# Output of a DFT surrogate for known or invented materials (not calculations)

With ML-r2SCAN+rVV10 shifted to the HSE06 gap, we obtain for monoclinic U$_{2}$MgK$_{2}$Se$_{6}$ (No. 12) a birefringence Δn at 589 nm of 0.62.

Calculations on cubic CuIrTiSc (No. 216) with ML-r2SCAN yield a speed of longitudinal sound waves of 4.83 km s⁻¹.